Machine-learning estimates, not calculations

ML-r²SCAN+rVV10 gives R-3m YOF(0001) on Cmcm BaPdS2(110) a work of separation of 0.3 J/m².

ML-r²SCAN+rVV10 gives cubic YSb(100)/monoclinic SrAl4O7(001) (remark: this method failed a lab check: work of separation) a work of separation of 1.1 J/m².

ML-r²SCAN+rVV10 predicts that Pm-3m VTc(110) on Imma BaAg2(121) has a work of separation of 2.1 J/m².

ML-r²SCAN+rVV10 gives orthorhombic Pd2B(110)/tetragonal NbPd3(101) a work of separation of 3.8 J/m².

ML-r²SCAN+rVV10 predicts that ZrSi2-type HfGe2(001)/hexagonal SrCuAs(10-10) (remark: this method failed a lab check: work of separation) has a work of separation of 1.3 J/m².

ML-r²SCAN+rVV10 gives P4/mbm KAlF4(001) on I-42d SiO2(001) a work of separation of 1.3 J/m².

ML-r²SCAN+rVV10 gives marcasite-type NiSb2(101)/α-V3S(100) a work of separation of 2.3 J/m².

ML-r²SCAN+rVV10 predicts that rock-salt TbAs(100)/hexagonal MoSe2(0001) (remark: this method failed a lab check: work of separation) has a work of separation of 0.4 J/m².

ML-r²SCAN+rVV10 predicts that Ir(111) on N-ended Ti3AlN(111) (antiperovskite structure) (remark: this method has passed no lab check, and failed one on pairs that react) has a work of separation of 4.3 J/m².

ML-r²SCAN+rVV10 predicts that Fm-3m ScB12(111) on P-31c Ti3O(10-10) has a work of separation of 5.4 J/m².

ML-r²SCAN+rVV10 predicts that bcc W(100)/trigonal SnS2(0001) (remark: this method failed a lab check: work of separation) has a work of separation of 3.6 J/m².

ML-r²SCAN+rVV10 predicts that P63/mmc Re(10-10) on I4/mmm Pr2O2Te(101) (remark: this method failed a lab check: work of separation) has a work of separation of 1.5 J/m².

ML-r²SCAN+rVV10 gives orthorhombic Ag5SbS4(110)/tetragonal KInTe2(100) a work of separation of 0.7 J/m².

ML-r²SCAN+rVV10 predicts that hexagonal Tm(0001)/rhombohedral Ni3S2(10-11) has a work of separation of 3.5 J/m².

ML-r²SCAN+rVV10 predicts that cubic ScSb(100)/cubic CoAl(110) has a work of separation of 2.1 J/m².

ML-r²SCAN+rVV10 predicts that B2 VTc(110)/orthorhombic K2PtS2(001) (remark: this method failed a lab check: work of separation) has a work of separation of 0.5 J/m².